Q: What does ML-DFT (r2SCAN) give for SnTi₂CaO₆ (space group Amm2)?
A: The electronic permittivity by r2SCAN is 5.05.

Q: What does ML-r²SCAN and PBEsol+U give for Mg₂Li₄SiSe₂ (space group P-3m1)?
A: The electronic permittivity is 7.22.

Q: What does ML-hybrid DFT (HSE06) give for Al₃InSr₂O₈ (space group P2₁)?
A: The electronic permittivity is 2.91.

Q: What does ML-r²SCANh give for Al₃Sb₂AsO₉ (space group P31c)?
A: The electronic permittivity is 3.55.

Q: What does ML-r²SCANh give for FrHf6O2(CN2)3F15 (space group Cm)?
A: The electronic permittivity is 2.74.

Q: What does ML-HSEsol give for SnGaCa₂N₃ (space group P2₁/m)?
A: The electronic permittivity is 6.39.

Q: What does ML-r²SCAN and HSE06 give for PrAlSi₂Mo₂O₁₃ (space group Imm2)?
A: The electronic permittivity is 3.23.

Task: estimate the ML-DFT (r2SCAN) result for dialuminium titanium pentaoxide (space group C2/m).
Answer: electronic permittivity 3.88

Q: What does ML-hybrid DFT (HSE06) give for MgZn₃Te₄ (space group P-43m)?
A: The electronic permittivity is 6.72.

Task: estimate the ML-r²SCAN and r²SCAN+rVV10 result for C₁₈H₂₀N₄NiO₆ (space group P-1).
Answer: electronic permittivity 2.99

Task: estimate the ML-hybrid DFT (HSE06) result for TbB2O4F (space group P32).
Answer: electronic permittivity 3.02

Task: estimate the ML-DFT (r2SCAN) result for Be₂BaGe₂O₇ (space group Pmn2₁).
Answer: electronic permittivity 3.15

Task: estimate the ML-DFT (r2SCAN) result for Mo₃Dy₂O₁₂ (space group P-42₁m).
Answer: electronic permittivity 3.32

Q: What does ML-hybrid DFT (HSE06) give for BaCa₂As₂O₈ (space group R-3)?
A: The electronic permittivity is 3.09.

Q: What does ML-DFT (r2SCAN) give for In₅Bi₃S₁₂ (space group C2/m)?
A: The electronic permittivity is 8.9.

Task: estimate the ML-hybrid DFT (HSE06) result for Co₂SnGe₂Bi₂S₂O₆ (space group P2₁/m).
Answer: electronic permittivity 6.31

Task: estimate the ML-DFT (r2SCAN) result for TmLi₃As₂ (space group P-3m1).
Answer: electronic permittivity 10.7

Q: What does ML-DFT (r2SCAN) give for In₄SrS₇ (space group Pmn2₁)?
A: The electronic permittivity by r2SCAN is 4.99.

Q: What does ML-DFT (r2SCAN) give for C₁₉H₁₈N₂ (space group P-1)?
A: The electronic permittivity is 3.02.

Q: What does ML-hybrid DFT (HSE06) give for MnFeP₂O₈ (space group Pmn2₁)?
A: The electronic permittivity is 3.49.

Task: estimate the ML-HSEsol result for SiIn₄Se₄ (space group I-4).
Answer: electronic permittivity 9.1

Task: estimate the ML-r²SCAN and r²SCAN+rVV10 result for Mn₄CdN₂H₄Cl₂ (space group Pm).
Answer: electronic permittivity 5.09

Task: estimate the ML-hybrid DFT (HSE06) result for Y₄Ca₂SeO₇ (space group P-1).
Answer: electronic permittivity 3.88

Task: estimate the ML-DFT (r2SCAN) result for Mg₃Ca₂H₂Si₂O₈ (space group P2₁/c).
Answer: electronic permittivity by r2SCAN 2.89

Q: What does ML-hybrid DFT (HSE06) give for Ni(InO)2(PO4)2·4H2O (space group I4/m)?
A: The electronic permittivity is 2.71.

Task: estimate the ML-DFT (r2SCAN) result for RuSn₆La₁₇O₃₆ (space group P3c1).
Answer: electronic permittivity by r2SCAN 4.61

Task: estimate the ML-r²SCAN and r²SCAN+rVV10 result for cubic perovskite rubidium calcium tribromide.
Answer: electronic permittivity 2.86

Task: estimate the ML-hybrid DFT (HSE06) result for KFeTe₂O₈ (space group Pmn2₁).
Answer: electronic permittivity 3.73

Q: What does ML-hybrid DFT (HSE06) give for YCa₂B₂N₄Cl (space group P-3m1)?
A: The electronic permittivity is 3.59.

Task: estimate the ML-hybrid DFT (HSE06) result for SrCs₂O₃ (space group Cmcm).
Answer: electronic permittivity 3.01

Task: estimate the ML-DFT (r2SCAN) result for SrCaO2 (space group P3121).
Answer: electronic permittivity by r2SCAN 3.27

Task: estimate the ML-HSE06, on the structure from r²SCAN+U result for sphene (calcium titanosilicate) (space group C2/c).
Answer: electronic permittivity 3.82